Rough figures, taken from calculations and perturbed at random.

With the approximate r2SCAN functional, the energy of segregation from the silicon interior to the interface for the Si0.5Ge0.5/Si(111) heterojunction with H incorporated interstitially at the interface (1.95·10¹⁴ at./cm²) (remark: the alloy is an ordered stand-in) works out to about 0.00 eV.
The approximate r²SCAN+rVV10 with HSE06 band edges result for the conduction band offset Ec(film) − Ec(substrate) of a KCuO2(110)/Bi2Se3O10(110) junction is -0.84 eV.
Within the approximate HSE06 approximation, the migration barrier in all three dimensions for Mn interstitial migration in 3C-SiC (F-43m, +2 charge state, unpaired electrons: 5) takes the value about 2.59 eV.
Method: approximate r2SCAN; property: migration barrier in the (0 0 1) plane; structure: Ti interstitial migration in wurtzite GaN (P63mc, +3 charge state, unpaired electrons: 1); value: about 2.32 eV.
The approximate HSE06 functional places the complex binding energy (H_i^+1 + O_i^0 → (H_i–O_i)^+1, isolated defects minus complex) for interstitial O complexed with a H interstitial defect in cubic Y2O3 (Ia-3) at 0.1 eV.
Q: What is the approximate HSE06 ε(+1/0) − Ev for a N dopant on an O site complexed with a Ca dopant on a Hf site in baddeleyite-type HfO2? A: 2.6 eV.
Approximate r²SCAN with HSE06 band edges predicts the electron injection barrier for W2B/AlN(0001) (remark: this method failed its lab check) to be 2.4 eV.
The approximate r²SCAN+rVV10 with HSE06 band edges value of the conduction band offset Ec(top layer) − Ec(bottom layer) for the ZrSSe/HfSe2 vdW heterojunction is -0.23 eV.
The table lists the approximate r²SCAN+rVV10 with HSE06 band edges electron injection barrier for Ag(111) on a Ta2O5(100) substrate as 0.9 eV.
